Estimates, from a fitted model

compound | ML-estimated lattice parameter [angstroms]
CsNi4P3 (space group P4/mmm) is 4.287
Ti2Sc0.23Ga0.77C (space group P6_3/mmc) is 3.255
SrGeAs2 (space group I-42d) is 7.44
Ir0.6Sn0.4O2 (space group P4_2/mnm) is 4.683
EuTl5 (space group P6_3/mmc) is 4.740
Tb0.63Y0.37RhSn5 (space group P4/mmm) is 5.664
cubic HfP2O7 (space group Pa-3) is 8.67
Zn2NF (space group I4_1/amd) is 4.862
KLaSr2Ti4O12 (space group I4/mcm) is 4.955
W3N2.4Sb1.6 (space group Pm-3m) is 3.625
Ca3ReH7 (space group P63/mmc) is 6.87
pyrochlore Ho2Pb2O7 is 10.53
Mn3Ti (space group P6_3/mmc) is 5.370
Sm2Fe0.15Cu1.78Cd (space group P4/mbm) is 8.26
Pt4Mn3B3CO15 (space group P63) is 9.48
ErCuC (space group P6_3/mmc) is 3.695